{"compound": "fcc palladium (110)/rhombohedral indium monoselenide (0001) stack", "method": "ML-r²SCAN+rVV10", "remark": "this method failed a lab check", "work of interfacial separation [J/m2]": 1.30}
{"compound": "alumina–Pt3Nb interface", "method": "ML-DFT-r2SCAN", "remark": "a learned potential made the glass", "work of adhesion W_ad for rigid separation [J/m2]": 1.69}
{"compound": "ordered Ba0.5Ca0.5I2Cl8", "space_group": "P21/m", "method": "ML-r²SCAN+rVV10", "estimated energy band gap [eV]": 2.23}
{"compound": "CaSO4", "space_group": "Cmcm", "method": "ML-DFT-HSE06", "estimated energy band gap [eV]": 8.12}
{"compound": "ordered Ga0.5Al0.5Sb", "space_group": "R3m", "system": "Si-for-Al substitution (SiAl)", "method": "ML-DFT-HSE06", "remark": "further charges may be stable", "transition level ε(+/0) measured from the VBM [eV]": 1.05}
{"compound": "PbB2F8", "space_group": "C2/m", "method": "ML-DFT-r2SCAN", "hole mass [mₑ]": 4.3}
{"compound": "melt-quenched amorphous CoTe9", "method": "ML-r²SCAN+rVV10", "remark": "a learned potential made the glass", "density ρ [g cm⁻³]": 5.77}
{"compound": "Rb3FrI4", "space_group": "I4/mmm", "method": "ML-r²SCAN+rVV10", "electron effective mass [mₑ]": 0.34}
{"compound": "La3BaZn2", "space_group": "Pmm2", "method": "ML-DFT-r2SCAN", "G [GPa]": 13.9}
{"compound": "Cs3HSe2O8", "space_group": "C2/c", "method": "ML-DFT-r2SCAN", "compression modulus [GPa]": 21.3}
{"compound": "AgV2MgS4", "space_group": "F-43m", "system": "(111) surface plane", "method": "ML-r²SCAN+rVV10", "E_vac − E_F [eV]": 4.36}
{"compound": "cubic strontium fluoride (111)/trigonal palladium thiophosphate (0001) heterostructure", "method": "ML-r²SCAN+rVV10 with HSE06 band edges", "valence band offset of SrF2 with respect to Pd3P2S8 [eV]": -2.16}
{"compound": "(PH4)Br·3HF", "space_group": "R3", "method": "ML-DFT-r2SCAN", "high-frequency dielectric constant ε_∞ (r2SCAN)": 2.30}
{"compound": "Sn2Ag5CuMg2Ba", "space_group": "Pm", "method": "ML-DFT-r2SCAN", "formation energy [eV/atom]": -0.20}
{"compound": "MoScSi", "space_group": "P-62m", "method": "ML-DFT-PBEsol", "G [GPa]": 71}
{"compound": "MoSrBa2O6", "space_group": "I4/m", "system": "(110) surface plane, from the bulk band edges", "method": "ML-DFT-r2SCAN", "ionization energy [eV]": 4.56}